At the ML-r2SCAN+U level, orthorhombic InMnF5 (space group Immm, No. 71) shows a shear modulus of 28.8 GPa. According to ML-HSE06 + spin-orbit coupling, the junction between Al0.1875In0.8125As and In0.625Al0.375As0.5Sb0.5, (001) orientation, at the in-plane lattice constant of Al0.5625Ga0.4375Sb (remark: this method failed a lab check) has a hole barrier from the first layer into the second of -0.20 eV. According to ML-RPBE, hexagonal AgGe (11-22) (space group P6_3/mmc, No. 194) has an adsorption energy of CO by RPBE of -0.06 eV. According to ML-r²SCAN, rhombohedral Si5Sb6O25 (space group R3, No. 146) has an electronic permittivity by r2SCAN of 3.08. At the ML-r²SCAN level, Y2CuIn8 (space group P-4m2) shows a shear modulus of 22.5 GPa. According to ML-r²SCAN, a dilute Au impurity in cubic Ni (space group Fm-3m, No. 225) has a heat of solution from its element of 0.87 eV. At the ML-r²SCAN level, monoclinic Rb3H13Au3IO15 (space group C2, No. 5) shows an electronic permittivity by r2SCAN of 2.97. According to ML-r²SCAN, monoclinic Ga6Mn10La3As8C3 (space group P2, No. 3) has a plasma frequency of 1.24 eV. According to ML-r²SCAN, a neutral missing arsenic atom (VAs) in tetragonal In2SrSiAs4 (space group I-42m, No. 121) (As-rich) has a defect formation energy of 1.86 eV. According to ML-r²SCAN, tetragonal AlPt3 (100) (space group P4/mbm, No. 127) has a surface energy of 2.03 J/m². At the ML-r2SCAN with HSE06 band edges level, a missing silver atom (VAg) in orthorhombic AgAsSe (space group Pnma, No. 62) (remark: further charges may be stable) shows a transition level above valence band (0/-1) of 0.04 eV. According to ML-r2SCAN+rVV10, BaP (space group P-3m1) has a hole mass of 0.81 m_e.